Machine-learning estimates, not calculations

Calculations on Fe on Ga's site next to Na on Ga's site in beta-Ga2O3 [C2/m] with estimated HSE06 hybrid DFT (remark: shallow levels aren't counted) yield a (1−/2−) double acceptor level above the valence band of 1.76 eV.
Calculations on a defect pair of substitutional oxygen on the carbon site and substitutional beryllium on the carbon site in 4H-SiC with surrogate HSE06 hybrid DFT (remark: shallow levels aren't counted) yield a (0/1−) acceptor level above the valence band of 2.96 eV.
With ML-HSE06 hybrid DFT, we obtain for a defect pair of substitutional cadmium on the zirconium site and substitutional boron on the zirconium site in monoclinic ZrO2 (remark: shallow levels aren't counted) a (0/1−) acceptor level above the valence band of 1.13 eV.
With ML-estimated HSE06 hybrid DFT, we obtain for a defect pair of substitutional tungsten on the hafnium site and oxygen on the hafnium site in polar orthorhombic HfO2 [Pca21, orthorhombic] (remark: shallow levels aren't counted) a (4+/3+) transition level above the valence band of 0.73 eV.
Calculations on a defect pair of substitutional zirconium on the aluminum site and substitutional sulfur on the oxygen site in sapphire (Al2O3) with surrogate HSE06 hybrid DFT (remark: shallow levels aren't counted) yield a (1−/2−) double acceptor level above the valence band of 7.98 eV.
With ML-estimated HSE06 hybrid DFT, we obtain for interstitial Cr next to interstitial vanadium (V, which isn't a vacancy) in diamond cubic Si [Fd-3m] (remark: shallow levels aren't counted) a (2+/1+) double donor level above the valence band of 0.28 eV.
Calculations on Fe on Si's site next to interstitial F in α-quartz SiO2 [P3221] with estimated HSE06 hybrid DFT (remark: shallow levels aren't counted) yield a (1−/2−) double acceptor level above the valence band of 4.19 eV.
Calculations on a defect pair of interstitial nickel and substitutional nitrogen on the sulfur site in zinc blende ZnS with ML-HSE06 hybrid DFT (remark: shallow levels aren't counted) yield a (0/1−) acceptor level above the valence band of 2.01 eV.